Properties predicted by machine learning for materials that may not exist (not calculations):

| Compound | Method | Remark | Work of separation W_sep [J m-2] |
|---|---|---|---|
| BaO(100) (Fm-3m) on a PtO2(110) (Pnnm) substrate | ML-r²SCAN+rVV10 | this method failed a lab check | 1.29 |
| OsP2(101) (Pnnm) on a PmPo(100) (Fm-3m) substrate | ML-r²SCAN+rVV10 | this method failed a lab check | 2.05 |